According to ML-r²SCAN, without spin-orbit coupling, over all directions, LiCu<sub>2</sub>AsS<sub>4</sub> [I-42m] has an electron effective mass of 0.67 m_e. According to ML-r²SCAN+rVV10, LaYH<sub>2</sub>Cl<sub>4</sub> [P-6m2] has an electron effective mass of 7.6 m_e. According to ML-r2SCAN meta-GGA, PbSm₂ZrO₇ [Imma] has an electron effective mass of 0.56 m_e. According to ML-r²SCAN+rVV10, without spin-orbit coupling, over all directions, Zn<sub>8</sub>B<sub>12</sub>O<sub>25</sub> [Cm] has an electron effective mass of 0.80 m_e. At the ML-r²SCAN+rVV10 level, P<sub>12</sub>H<sub>10</sub>N<sub>2</sub>CaO<sub>4</sub> [C2/c] shows an electron effective mass of 2.9 m_e. At the ML-r²SCAN+U level, InScLuF6 [Imma] shows an electron effective mass of 1.42 m_e. At the ML-r2SCAN meta-GGA level, Na2La(NO3)5·2H2O [Fdd2] shows an electron effective mass of 19.5 m_e. According to ML-r²SCAN+rVV10, Cs4Cd5PdS8 [C2] has an electron effective mass of 6.4 m_e. According to ML-r²SCAN+rVV10, CaMgPCl [R-3m] has an electron effective mass of 0.52 m_e. At the ML-r²SCAN+U level, InPbF<sub>4</sub> [C2/c] shows an electron effective mass of 0.84 m_e. At the ML-r2SCAN meta-GGA level, Sm<sub>3</sub>Si<sub>2</sub>O<sub>6</sub>Cl<sub>5</sub> [C2/m] shows an electron effective mass of 2.08 m_e. At the ML-r2SCAN meta-GGA level, Fr4Am2SbBrF18 [P63/mmc] shows an electron effective mass of 39 m_e.